Machine-learning estimates for materials that may not exist

| Formula | Space group | Functional | Result |
|---|---|---|---|
| As2GaLiO7 | #5 | ML-r2SCAN meta-GGA | hole mass 4 m_e |
| C15H11ClKN3O4 | #2 | ML-r²SCAN+rVV10 | hole mass 11 m_e |
| Ag9Cs2S11Sb3Se2 | #26 | ML-r2SCAN meta-GGA | hole mass 1.5 m_e |
| Bi5Ca11I19Ru3 | #72 | ML-r²SCAN+rVV10 | hole mass 1.7 m_e |
| tristrontium diphosphide (Sr3P2) | #166 | ML-r²SCAN+rVV10, without spin-orbit coupling, averaged at 300 K, over all directions | mean hole mass 1.3 mₑ |
| C5Cs2F4N2O | #20 | ML-r²SCAN+rVV10 | hole mass 14 m_e |
| Na5CrO4 | C2/m | ML-r²SCAN+U | hole mass 18 m_e |
| NpScSe4Tl2 | #10 | ML-r²SCAN+rVV10 | hole mass 0.7 m_e |
| As2Sr2Zn | #72 | ML-r²SCAN+rVV10 | hole mass 0.6 m_e |
| Be9Mg3S20W2 | #215 | ML-r2SCAN meta-GGA | hole mass 4 m_e |
| Ba10Si3H20Au2 | P-1 | ML-r²SCAN+rVV10 | hole mass 2.4 m_e |
| CsMoO7P2 | #14 | ML-r²SCAN+U | hole mass 12 m_e |
| O6PbPuSc | #163 | ML-r²SCAN+U | hole mass 2.2 m_e |
| C8H12CuN18O6 | #2 | ML-r²SCAN+rVV10 | hole mass 17 m_e |
| GeO16Ti7 | #8 | ML-r2SCAN meta-GGA | hole mass 3 m_e |
| Bi5Ca5Ho2S20Y3 | #2 | ML-r²SCAN+rVV10 | hole mass 1.0 m_e |
| MgCdSi2As4 | I-4 | ML-r2SCAN meta-GGA | hole mass 0.4 m_e |
| cubic double perovskite GaO6SbSr2 | - | ML-r²SCAN, averaged at 300 K, over all directions | mean hole mass 1.8 mₑ |
| Bi2ClLaO4 | #2 | ML-r2SCAN meta-GGA | hole mass 2.3 m_e |
| ordered Li1.5Na0.5S | #72 | ML-r2SCAN meta-GGA | hole mass 1.5 m_e |
| O7Pr2Sc2Sr | #4 | ML-r²SCAN+rVV10 | hole mass 4 m_e |
| plumbous fluoride (PbF2) | #12 | ML-r²SCAN+rVV10 | hole mass 2.6 m_e |
| Au3Br4CrCs16I8 | #10 | ML-r²SCAN+rVV10 | hole mass 7 m_e |
| B3CsMg4N6 | #2 | ML-r2SCAN meta-GGA | hole mass 3.0 m_e |
| Lu2MnFeO6 | P21/c | ML-r2SCAN meta-GGA | hole mass 2.2 m_e |
| Cs2Al2O(OH)6 | Aea2 | ML-r2SCAN meta-GGA | hole mass 13 m_e |
| As4K7V | #31 | ML-r²SCAN+rVV10 | hole mass 5 m_e |
| Lu4O8Zn | #166 | ML-r²SCAN+U | hole mass 2.4 m_e |
| NiV(BO3)2 | P-1 | ML-r²SCAN+U | hole mass 8 m_e |
| H7NO2P4 | #9 | ML-r²SCAN+rVV10 | hole mass 2.9 m_e |
| Ra3S7Th | #44 | ML-HSE06 with spin-orbit coupling where it matters, averaged at 300 K, over all directions | mean hole mass in HSE06 1.7 mₑ |
| bismuth orthophosphate (BiPO4) | #141 | ML-r²SCAN+rVV10, without spin-orbit coupling, averaged at 300 K, over all directions | mean hole mass 1.2 mₑ |